Machine-learning estimates, not calculations

Q: What does ML-DFT-HSE06 give for migration of the In interstitial in cubic cadmium telluride (F-43m, #216) (zinc-blende, charge state +3)?
A: The migration barrier is 1.08 eV.